Surrogate-model predictions

formula & space group & system & theory & remark & result \\
\hline
h-BN & - & Mg_B–P_N & estimated HSE06 hybrid DFT & shallow levels aren't counted & transition level above valence band (+4/+3) 0.15 eV \\
low quartz (SiO2) & - & As_Si–Te_O & surrogate HSE06 hybrid DFT & - & binding energy (positive if they attract) (As_Si(-1) + Te_O(0) → As_Si–Te_O(-1)) 1.43 eV \\
bixbyite In2O3 & - & F_O–S_O & ML-predicted HSE06 hybrid DFT & - & binding energy (positive if they attract) (Fermi level at the host's own trapped hole's level) -1.48 eV \\
diamond-cubic Ge & Fd-3m & I on Ge's site next to interstitial N & ML-estimated HSE06 hybrid DFT & - & binding energy (positive if they attract) (Fermi level at mid-gap) 1.31 eV \\
rutile SnO2 & - & As_O–Y_Sn & ML-HSE06 hybrid DFT & shallow levels aren't counted & transition level above valence band (0/-1) 2.37 eV \\
SiC & P63mc & Mg migration by the interstitial mechanism, 4H, charge +2 & surrogate r2SCAN meta-GGA & - & migration barrier 2.46 eV \\
wurtzite BeO & P6_3mc, hexagonal & I_O–Zn_Be & ML-predicted HSE06 hybrid DFT & shallow levels aren't counted & transition level above valence band (+2/+1) 1.08 eV \\
ordered Hf0.5Zr0.5O2 & Pc, monoclinic & La_Zr–S_O, long-range-ordered alloy & ML-estimated HSE06 hybrid DFT & shallow levels aren't counted & transition level above valence band (+1/-1) 2.32 eV \\
theta-Al2O3 & C2/m & Ag on Al's site next to a vacancy of O & surrogate HSE06 hybrid DFT & - & binding energy (positive if they attract) (between neutral defects) 6.66 eV \\
GaN & - & diffusion of interstitial molybdenum, net charge +4 & surrogate r2SCAN meta-GGA & - & migration barrier 1.77 eV \\
C & Fd-3m & Ge on C's site next to a vacancy of C & ML-predicted HSE06 hybrid DFT & - & binding energy (positive if they attract) (Fermi level at mid-gap) 6.71 eV \\
ceria (CeO2) & Fm-3m & Fe on Ce's site next to Ta on Ce's site & ML-HSE06 hybrid DFT & shallow levels aren't counted & transition level above valence band (+1/0) 1.54 eV \\
ZnO & - & diffusion of interstitial iron, doubly positive & ML-r2SCAN meta-GGA & - & migration barrier 0.74 eV \\
rutile GeO2 & - & Li_Ge–Mg_Ge & ML-estimated HSE06 hybrid DFT & shallow levels aren't counted & transition level above valence band (-1/-2) 1.55 eV \\
LaAlO3 & R-3c & Ge migration by the interstitial mechanism, rhombohedral, charge 0 & ML-estimated r2SCAN meta-GGA & - & migration barrier 0.92 eV \\
tetragonal ZrO2 & - & diffusion of interstitial germanium, net charge 0 & ML-estimated r2SCAN meta-GGA & - & migration barrier 1.29 eV \\
monoclinic HfO2 & P21/c & Lu on Hf's site next to interstitial O & surrogate HSE06 hybrid DFT & - & binding energy (positive if they attract) (Lu_Hf(-1) + O_i(+1) → Lu_Hf–O_i(0)) 0.61 eV \\
β-Ga2O3 & - & selenium–vacancy pair moving on the oxygen sublattice, net charge 0 & surrogate r2SCAN meta-GGA & - & migration barrier 3.62 eV \\
zinc-blende InP & F-43m & Ga on P's site next to Mg on In's site & ML-predicted HSE06 hybrid DFT & shallow levels aren't counted & transition level above valence band (-1/-2) 1.29 eV \\
zinc-blende ZnS & F-43m, cubic & Cr_i–H_i & ML-predicted HSE06 hybrid DFT & shallow levels aren't counted & transition level above valence band (+3/+2) 0.43 eV \\
Au & - & indium–vacancy pair moving on the gold sublattice & surrogate r2SCAN meta-GGA & - & migration barrier 0.89 eV \\
AlN & - & Al_N–S_N & ML-predicted HSE06 hybrid DFT & - & binding energy (positive if they attract) (Al_N(+2) + S_N(+1) → Al_N–S_N(+3)) -0.63 eV \\
cuprite (Cu2O) & - & Mg_Cu–Ta_Cu & ML-predicted HSE06 hybrid DFT & - & binding energy (positive if they attract) (Mg_Cu(0) + Ta_Cu(+1) → Mg_Cu–Ta_Cu(+1)) 0.8 eV \\
hexagonal La2O3 & P-3m1, trigonal & Ti_La–H_i & ML-HSE06 hybrid DFT & shallow levels aren't counted & transition level above valence band (+2/0) 3.25 eV \\
InGaZnO4 & P2/m, monoclinic & Y_In–Y_In, long-range-ordered alloy & surrogate HSE06 hybrid DFT & - & binding energy (positive if they attract) (Fermi level at mid-gap) 0.05 eV \\
Si & - & C_Si–Mn_i & ML-predicted HSE06 hybrid DFT & shallow levels aren't counted & transition level above valence band (+1/0) 0.84 eV \\
orthorhombic YF3 & - & diffusion of interstitial gold, singly positive & ML-predicted HSE06 hybrid DFT & - & migration barrier 1.28 eV \\
GaAs & - & tantalum–vacancy pair moving on the gallium sublattice, singly negative & ML-estimated HSE06 hybrid DFT & - & migration barrier 2.08 eV \\
AlAs & - & diffusion of interstitial zinc, doubly positive & ML-predicted r2SCAN meta-GGA & - & migration barrier 0.53 eV \\
anatase TiO2 & I4_1/amd, tetragonal & C_O–F_O & ML-HSE06 hybrid DFT & - & binding energy (positive if they attract) (between neutral defects) 0.69 eV \\
MgO & - & N_O–Co_i & surrogate HSE06 hybrid DFT & - & binding energy (positive if they attract) (N_O(-1) + Co_i(+1) → N_O–Co_i(0)) 1.04 eV \\
ZnSe & - & C_Zn–Cl_Se & ML-predicted HSE06 hybrid DFT & - & binding energy (positive if they attract) (Fermi level at mid-gap) 0.67 eV \\